Within ML-r2SCAN+rVV10, TaC (100)/monolayer antimonene is found to have an unrelaxed work of separation W_sep of 0.86 J/m^2.
the trigonal La6Y6AsPSe10 (11-20) surface in P3m1 was studied in ML-r2SCAN meta-GGA, where its WF equals 2.65 eV.
Ho on Ag's site in BaAgSeF in P4/nmm (in the growth that favours it most) was studied in ML-r2SCAN with HSE06 band edges (remark: further charges may be stable), where its E_form (E_F at midgap) equals 3.04 eV.
the monoclinic Tl2Cu2Zr3S8 (21-1) surface in C2/m was studied in ML-r2SCAN+rVV10, where its VBM depth below vacuum equals 5.20 eV.
the Cd3Tl–HfO2 interface, with 7 interfacial O atoms per nm² was studied in ML-r2SCAN meta-GGA (remark: a learned potential made the glass; this method failed a lab check), where its eWF equals 5.05 eV.
Within ML-r2SCAN and r2SCAN+rVV10, tetragonal Al2TeS4 in I4/m is found to have a static dielectric constant κ of 14.6.
Within ML-r2SCAN+rVV10, amorphous C73Te19Hf8 oxide (remark: a learned potential made the glass) is found to have a modulus of elasticity in tension of 46.2 GPa.
a film of cubic La (100) on α-Co2Si (001) was studied in ML-r2SCAN+rVV10 (remark: this method failed a lab check), where its work per unit area to separate the interface into two free surfaces equals 3.25 J/m^2.
lithiotantite (LiTa3O8) (temperature: 300) was studied in ML-r2SCAN meta-GGA, where its mean κ_lat at room temperature with no phonon–isotope scattering (r2SCAN phonon BTE) equals 3.22 W m⁻¹ K⁻¹.
monoclinic WNi2Pd6 in C2/m was studied in ML-r2SCAN meta-GGA, where its intraband plasma frequency equals 3.20 eV.
the monoclinic SrLa2TeO7 (100) surface in P21 (from the bulk band edges) was studied in ML-r2SCAN meta-GGA, where its VBM depth below vacuum equals 4.59 eV.
the BeNb–SiO2 interface was studied in ML-r2SCAN meta-GGA (remark: a learned potential made the glass), where its unrelaxed work of separation equals 2.19 J/m^2.
Within ML-r2SCAN and r2SCAN+rVV10, Ba3Zr2Ti2W2O17 in Cmmm is found to have a static dielectric constant κ of 76.
Within ML-r2SCAN+rVV10, the tetragonal SrZnAl2S5 (001) surface in I4/mcm is found to have a VBM depth below vacuum of 4.85 eV.
orthorhombic SrAl4O9 in Pbam was studied in ML-r2SCAN+U, where its α_V/3 at room temperature equals 5.7 ppm/K.
La_Hg in monoclinic HgCd2S3 in Cc was studied in ML-HSE06 hybrid DFT (remark: further charges may be stable), where its (+1/0) donor level above the valence band equals 1.51 eV.
triclinic La9Be2TlBO15F5 in P1 was studied in ML-r2SCAN meta-GGA, where its m_h* equals 4.5 m_0.
Within ML-r2SCAN+rVV10, orthorhombic K2LaI5 in Pnma (remark: without LO-TO splitting) is found to have a highest optical phonon frequency at Γ of 145 cm-1.
Within ML-r2SCAN meta-GGA, the a-SiO2/a-HfO2 heterostructure with a ternary oxide interlayer of 75 cation% Te and 25 cation% La (remark: a learned potential made the glass; this method failed a lab check; the HfO2 is largely crystalline) is found to have a V_th shift of -0.728 V.
Within ML-HSE06 with spin–orbit coupling, MgSe0.1875Te0.8125/Zn0.3125Mg0.6875Te on MgSe0.1875Te0.8125(110) (remark: this method failed a lab check) is found to have a valence band offset of MgSe0.1875Te0.8125 with respect to Zn0.3125Mg0.6875Te of -0.33 eV.
Within ML-r2SCAN+rVV10, a film of hexagonal Mg (0001) on rhombohedral Al2O3 (0001) (remark: this method failed a lab check) is found to have a work per unit area to separate the interface into two free surfaces of 1.15 J/m^2.
Within ML-r2SCAN+rVV10, monoclinic PtSbS in P21/c is found to have a mean κ_lat at room temperature with no phonon–isotope scattering (r2SCAN phonon BTE) of 10.5 W m⁻¹ K⁻¹.
amorphous Ge8Sn79S13 was studied in ML-r2SCAN with HSE06's shift (remark: a learned potential made the glass; this method failed a lab check), where its predicted optical band gap (Tauc) equals 0.27 eV.
Within ML-r2SCAN+rVV10, orthorhombic Mg2B3As3Te2 in Imm2 is found to have a shear modulus of 43.6 GPa.
Within ML-r2SCAN meta-GGA, VIr6Pt2 in C2/m is found to have an intraband plasma frequency of 4.79 eV.
La in dilute solid solution in hexagonal hafnium (Hf) in P63/mmc was studied in ML-r2SCAN meta-GGA, where its enthalpy of solution from the pure element equals 1.15 eV.
SrGeF6 in C2221 was studied in ML-DD-r2SCANH with spin-orbit coupling, where its predicted bandgap equals 11.26 eV.
Within ML-r2SCAN+rVV10 with HSE06 band edges, P-421c Pd4S(100) on R-3m CuAlO2(01-12) (remark: this method failed a lab check) is found to have a barrier height Φ_Bn of 1.93 eV.
The Fe–Y antisite pair in rhombohedral Y2Fe15Co2 in R-3m (charge: 0) was studied in ML-r2SCAN meta-GGA, where its energy cost of swapping two nearby atoms equals 2.55 eV.
a hexagonal Ru (10-11) contact on orthorhombic FeSe2 (010) was studied in ML-r2SCAN+rVV10 with HSE06 band edges (remark: this method failed a lab check), where its barrier height Φ_Bn equals 1.19 eV.
Na5TlCo2Ge2V6O24 in C2/c was studied in ML-r2SCAN meta-GGA, where its shear modulus equals 34.7 GPa.
tetragonal Hg3ScS4 in I-42m was studied in ML-r2SCAN meta-GGA, where its electron-phonon resistivity at 300 K equals 123 μΩ cm.